Throughout this document, values are a machine-learned model's estimates of what the named functional would produce, not calculations or measurements. Some random noise has been added.

Next is the Fe(110)/La-ended La2SiO5(010) (X1 oxyorthosilicate structure) interface with 1/3 ML of H (remark: this method failed a lab check: a work of adhesion's change between two substrates), where ML-predicted r2SCAN+rVV10 puts the work of separation (relaxed, with the impurity staying on whichever surface gives the lower energy) at 1.16 J/m².
The relaxed work of adhesion obtained with ML-predicted r2SCAN+rVV10 for the Sn(100)/β-YF3-type YF3(010) junction incorporating C at 0.25 monolayer coverage (remark: this method failed a lab check: a work of adhesion's change between two substrates) is 0.44 J/m².
The ML-predicted r2SCAN functional places the relaxed separation energy per unit area for Nb(110) in contact with B-ended CuAl2-type Ta2B(001) across an interface containing an amount of Cl equivalent to 0.89 ML (remark: not checked against measurements) at about 0.26 J/m².
Our ML-predicted r2SCAN+rVV10 estimate of the relaxed work of adhesion for a film of Ni(111) on N-ended ε-Fe2N-type Ta2N(11-21) with Al at a coverage of 2/3 ML at the interface (remark: this method has passed no lab check, and failed one on pairs that react) is 2.24 J/m2.
With exchange and correlation described by ML-predicted r2SCAN, the interfacial work of separation (both surfaces relaxed, impurity retained by the one that binds it more strongly) for a layer of CoAl(110) on a substrate of Ta-ended TaN(10-11) (tungsten carbide structure) with 5.6 atoms/nm² of B sandwiched between them (remark: not checked against measurements) is about 4.28 J/m2.
[ML-predicted r2SCAN] The relaxed adhesion energy (work per area to split the interface, minimized over which surface keeps the impurity) for an overlayer of NiAl(110) on Si-ended 312 MAX-type Ti3SiC2(0001) with an amount of Al equivalent to 0.12 ML at the buried interface (remark: not checked against measurements) is about 2.3 J/m².
Property: relaxed work of adhesion; system: the interface between Pb(001) and B-ended aluminium diboride-type NbB2(0001) containing 6.0 atoms of Mg per square nanometre (remark: this method has passed no lab check, and failed one on pairs that react); ML-predicted r2SCAN+rVV10 value: about 1.72 J/m2.
